Machine-learning estimates, not calculations

[estimated r2SCAN+rVV10] Pm-3m HoRh(100) on P4/nmm InBi(001): work of separation W_sep = 2.4 J/m²
[estimated r2SCAN+rVV10] orthorhombic BiVO₄(001)/rhombohedral RbTbSe₂(101̄4) interface: work of separation W_sep = 0.6 J/m²
[estimated r2SCAN+rVV10] orthorhombic LaRhO₃(100)/tetragonal Ga₂AsP(112) [zincblende (110)] interface: work of separation W_sep = 1.9 J/m²
[estimated r2SCAN+rVV10] body-centered tetragonal Pa(110)/cubic PbSe(100) interface (remark: this method failed a lab check: work of separation): work of separation W_sep = 2.1 J/m²
[estimated r2SCAN+rVV10] M'-type GdTaO₄(010)/TiO₂(101) [I4₁/amd] interface: work of separation W_sep = 1 J/m²
[estimated r2SCAN+rVV10] body-centered cubic Li(111)/cubic Laves phase MgCu₂(111) interface: work of separation W_sep = 2.4 J/m²
[estimated r2SCAN+rVV10] tetragonal Ir₃Si(110)/cubic SrN₂O₆(100) interface (remark: this method failed a lab check: work of separation): work of separation W_sep = 1 J/m²
[estimated r2SCAN+rVV10] tetragonal BaNb₄O₆(001)/monoclinic Ga₂O₃(100) interface (remark: this method failed a lab check: work of separation): work of separation W_sep = 1.7 J/m²